ML-PBEsol gives the (130) surface plane of V15N13 [No. 71] a work function of 3.56 eV.
ML-r²SCAN+rVV10 gives NpLa2SiO [No. 221] a B0 of 83 GPa.
ML-r2SCAN gives SnIn3Pd4Ba2 [No. 115] a free-carrier plasma frequency of 4.05 eV.
ML-r²SCAN with HSE06 band edges gives a film of TiIr on 6H-SiC(0001) (remark: this method failed a lab check) a Schottky barrier to the conduction band of 0.98 eV.
ML-r²SCAN+rVV10 predicts that non-crystalline B2O3-CaO-MgO-SiO2 (27.3 mol% CaO, 14.4 mol% MgO and 14.4 mol% SiO2, balance B2O3) (remark: a learned potential made the glass) has an energy of formation from the elements of -2.81 eV/atom.
ML-r2SCAN gives a-B9Fe18W73 (remark: a learned potential made the glass) an energy of formation from the elements of 0.32 eV/atom.
ML-r2SCAN predicts that the (010) surface plane of In6PdMg5 [No. 71] has a work function of 3.94 eV.
ML-r²SCAN+rVV10 gives non-crystalline SnO2-P2O5-In2O3 (18.8 mol% P2O5 and 6.3 mol% In2O3, balance SnO2) (remark: a learned potential made the glass) a mass density (ρ) of 5.25 g/cc.
ML-r²SCAN+rVV10 with HSE06 band edges predicts that NaCl(110) on a SrTiO3(100) substrate, coincidence cell 2 has a valence band discontinuity ΔEv (positive if higher in NaCl) of -0.42 eV.
ML-r2SCAN predicts that amorphous Al51Y27Si22 oxynitride with 16% N (remark: a learned potential made the glass) has a total dielectric constant (electronic + ionic) of 10.8.
ML-r2SCAN predicts that Cu2Sb on 6H-SiC(000-1) has an interfacial energy of 1.60 J m⁻².
ML-HSE06 gives the (110) surface plane of Mg4As6ON12 [No. 217] (from the bulk band edges) an ionization energy of 7.29 eV.